# A fitted model's guesses for possibly hypothetical materials (not simulated directly)

When Bi1 Co1 O5 P1 in P2₁/c, no. 14 is calculated with ML-r²SCAN+U shifted to the HSE06 gap, the refractive index at 589 nm (along c) is 1.97.

When Cd1 Dy2 Pd2 in P4/mbm, no. 127 is calculated with ML-r2SCAN, the mean sound speed is 2.00 km/s.

When P63mc CdS(10-10) on C2/c Nb2O5(111) is calculated with ML-r²SCAN+rVV10, the shortest distance across is 2.26 Å.

When Ca2Bi2O5 in P21/c is calculated with ML-r²SCAN with spin–orbit coupling, the valence spin splitting is 0.00 meV.

We ran ML-r2SCAN on Pt28 V1 Y7 Zn9 in I4̄m2, no. 119 and found that its interband ε2 (1 eV) is 41.7.

When Ag1 Al1 Mg2 S4 in I4̄2m, no. 121 is calculated with ML-r2SCAN, the largest longitudinal d is 5.3 pC/N.

We ran ML-r2SCAN on Er8 Ge1 P3 Te4 in R3̄m, no. 166 and found that its resistivity times mean free path is 23.5 ×10⁻¹⁶ Ω m².

When Ag9 Mo1 Sc12 Ti2 Y1 in I4̄m2, no. 119 is calculated with ML-r2SCAN, the interband ε2 (1 eV) is 35.0.